Surrogate-model predictions

At the surrogate HSE06 level, the nearest-neighbour configuration of Re on the W sublattice and the Mo_W substitutional defect in 2H-WSe2 shows a binding energy (positive if they attract) (Mo_W(0) + Re_W(+1) → Mo_W–Re_W(+1)) of -0.16 eV. According to surrogate HSE06, substitutional Cl on the O site directly beside one Li atom in place of a host Zr atom in monoclinic ZrO2 has a charge-neutral pair binding energy of 5.8 eV. According to ML-HSE06, the Mg_Si-Li_i complex in 4H-SiC has an energy lowering upon pairing, Mg_Si(-2) + Li_i(+1) → Mg_Si–Li_i(-1) of 1.63 eV. According to estimated HSE06, the Li_i-Mn_i complex in diamond-cubic Ge (Fd-3m) has a Fermi-level-dependent binding energy at the valence band's top of -0.18 eV. According to ML-estimated HSE06, Mo substituting for In and W occupying one In site on neighbouring sites in bixbyite In2O3 has an energy released by the reaction Mo_In(+1) + W_In(+3) → Mo_In–W_In(+4) of -0.9 eV. At the surrogate HSE06 level, the C_i-Ni_i pair in diamond shows a E_B (neutral) of 3.05 eV. At the ML-HSE06 level, La occupying one In site adjacent to substitutional Si on the In site in zinc-blende InP shows a Fermi-level-dependent binding energy at the conduction band's bottom of 0.15 eV. According to ML-predicted HSE06, a single Ba atom replacing Hf in the first coordination shell of Re on the Hf sublattice in monoclinic HfO2 has a binding energy for all-neutral constituents of 4.42 eV. At the ML-HSE06 level, Al on Ge's site next to P on Ge's site in zinc-blende SiGe (F-43m) (an ordered alloy) shows an energy lowering upon pairing, Al_Ge(-1) + P_Ge(+1) → Al_Ge–P_Ge(0) of 0.36 eV. At the estimated HSE06 level, interstitial N paired with a Si atom at an interstitial site in diamond cubic Si (Fd-3m) shows a binding energy (positive if they attract) (N_i(-1) + Si_i(0) → N_i–Si_i(-1)) of 2.8 eV. According to ML-HSE06, a nearest-neighbor pair of a Ga_i interstitial and a F atom at an interstitial site in zinc-blende GaAs (F-43m) has a binding energy (positive if they attract) (between neutral defects) of 1.93 eV. According to ML-HSE06, Si at a Zr site beside La at a Hf site in Hf0.5Zr0.5O2 in hafnia's polar orthorhombic form, with Hf and Zr in alternate (001) planes has a binding energy with pair and constituents neutral of 0.99 eV. According to ML-HSE06, substitutional Ni on the Al sublattice next to substitutional Zn on the Al sublattice in theta-Al2O3 has a binding energy with the Fermi level at the valence band's top of -0.22 eV. At the ML-HSE06 level, Si occupying one O site paired with substitutional Mg on the Ga site at nearest-neighbour distance in β-Ga2O3 shows a binding energy of the pair in charge state -2 of -0.81 eV. At the estimated HSE06 level, the 1NN complex of O substituting for N with Cu occupying one B site in BN (F-43m) shows a fixed-charge binding energy for Cu_B(0) + O_N(+1) → Cu_B–O_N(+1) of 1.24 eV. At the ML-HSE06 level, Zn on the In sublattice and Al substituting for Ga side by side in CuAu-I ordered InGaAs2 (an ordered alloy) shows a binding energy in the neutral charge state of -0.02 eV. According to surrogate HSE06, tellurium replacing a selenium atom next to interstitial nitrogen in zinc-blende ZnSe (F-43m) has a Fermi-level-dependent binding energy at the conduction band's bottom of 0.16 eV. According to estimated HSE06, the V_Si-Cr_i pair in beta-Si3N4 (P63/m) has a binding energy (positive if they attract) (v_Si(-1) + Cr_i(+2) → v_Si–Cr_i(+1)) of 5.03 eV. At the ML-predicted HSE06 level, a complex of B substituting for Ga and Ba on the Ga site in wurtzite GaN shows a defect-pair binding energy for B_Ga(0) + Ba_Ga(-1) → B_Ga–Ba_Ga(-1) of 0.82 eV.